Within ML-DFT-r2SCAN, Zr10Ga16Os3Ru (Immm) is found to have a predicted band gap of 0.00 eV.

Within ML-DFT-HSE06, Fr3Ga2As3 (C2/m) is found to have a predicted band gap of 1.26 eV.

Within ML-DFT-r2SCAN, the (210) surface of MgIrGa (F-43m) is found to have a surface energy of 1.24 J/m2.

La3YZr4O14 (P21/c) was studied in ML-DFT-r2SCAN, where its electronic permittivity by r2SCAN equals 4.52.

Sr2AgScO4 (P-4c2) was studied in ML-DFT-r2SCAN, where its energy of formation equals -2.70 eV/atom.

A (0001)-oriented surface of NiAgSb2 (#164) was studied in an ML model of the study of adsorption in HSE06+D4 (starting from r²SCAN's structures), where its adsorption energy of OH by HSE06+D4 equals 0.54 eV.

Within ML-r²SCAN+rVV10 with HSE06 band edges, a Sb(0001) coating on BaO(001) is found to have an electron barrier of 2.17 eV.

Within ML-HSE06 with spin–orbit coupling, the interface of Al0.9375Ga0.0625As0.875P0.125 with AlAs0.5Sb0.5, pseudomorphic on AlAs0.6Sb0.4(001) (remark: this method failed a lab check) is found to have a hole barrier from the first layer into the second of -0.39 eV.

Within ML-DFT-r2SCAN, Pd8Bi2As (#123) is found to have a predicted band gap of 0.00 eV.

FeIn7(BAs4O16)(AsO4)5 (#5) was studied in ML-r²SCAN+U, where its bulk modulus equals 88 GPa.

Within ML-DFT-r2SCAN, Cu3In3Ga8 (#71) is found to have a predicted band gap of 0.00 eV.

Ti8VZn2Ni3 (I-4) was studied in ML-DFT-r2SCAN, where its plasma frequency equals 1.44 eV.